Machine-learning estimates, not calculations

When Fddd TiSi2(111) on C2/m Al2O3(100) is calculated with ML-r2SCAN+rVV10 (remark: this method failed a lab check: work of separation), the work of separation is 0.33 J/m^2.

We ran ML-r2SCAN+rVV10 on Fm-3m Al(111) on Fm-3m Co(100) and found that its work of separation is 4.29 J/m^2.

When Pnnm PtGe2(101) on a P6_3/mmc BaAgP(10-10) substrate is calculated with ML-r2SCAN+rVV10 (remark: this method failed a lab check: work of separation), the work of separation is 1.09 J/m^2.

When Fm-3m VN(100) on a Pnnm CaCl2(100) substrate is calculated with ML-r2SCAN+rVV10 (remark: this method failed a lab check: work of separation), the work of separation is 0.26 J/m^2.